# Estimates from a network trained on simulations for possibly hypothetical materials (not first-principles results)

Calculations on Sr2Pd3GaSi4 in P-4m2 with ML-r²SCAN yield a shear modulus of 43 GPa.
With ML-r²SCAN, quasi-harmonic to first order, we obtain for Sn4As2P in I-42m a mean linear thermal expansion at 300 K by r2SCAN of 10 10⁻⁶/K.
Calculations on HfScTl4F11 in P-1 (at 300 K) with ML-r²SCAN yield an isotopically pure lattice thermal conductivity of 0.5 W/(m K).
With ML-r²SCAN, we obtain for amorphous SiO2/HfO2 with an oxide layer of 75% U and 25% Dy (remark: a learned potential made the glass; this method failed a lab check; the HfO2 is largely crystalline) a threshold shift of -0.19 V.
Calculations on orthorhombic Bi2O2S (021) on top of hexagonal Re (10-10) with ML-r²SCAN+rVV10 (remark: this method failed a lab check) yield a work of separation of 2.2 J/m².
With ML-r²SCAN, we obtain for Mn5CoGe2 in Amm2 a plasma frequency of 2.9 eV.
Calculations on the C12H14MoO3Si(11-1) surface in P-1, No. 2 with ML-r²SCAN yield an adsorption energy of O by r2SCAN of 1.8 eV.
Calculations on the Nb6As5Se4(0001) surface in P-62m, No. 189 with ML-r²SCAN yield a work function of 5.6 eV.
With ML-r²SCAN, we obtain for Ba and Si on each other's sites in Ba5Si2O9 in P321, No. 150 (charge: 0) an energy to exchange two nearby atoms of 5.7 eV.
Calculations on vacancy-mediated silver self-diffusion in AcAg3 in Pmmn, No. 59 (path: the easiest) with ML-r²SCAN on a learned potential's paths yield a migration barrier of 0.4 eV.
With ML-r²SCAN, we obtain for Co3Ni5 in Cmmm a bulk modulus of 219 GPa.
With ML-r²SCAN+rVV10, we obtain for a stack of two TaRuSe4 monolayers (remark: this method failed a lab check) a work of separation of 0.36 J/m².
With ML-r²SCAN+rVV10, we obtain for the SrO(411) surface in Fm-3m, No. 225 an ionization potential of 3.6 eV.
Calculations on SrGeCo(PO4)2 in P-1 with ML-r²SCAN+U (remark: without LO-TO splitting) yield a highest zone-center phonon frequency of 1170 cm⁻¹.
With ML-RPBE, we obtain for the Pb3Ru2Y3(11-20) surface in P-62m, No. 189 an adsorption energy of C by RPBE of 2.3 eV.
With ML-r²SCAN, we obtain for the SnAuHf6(211) surface in Pm-3, No. 200 a surface energy of 1.9 J/m².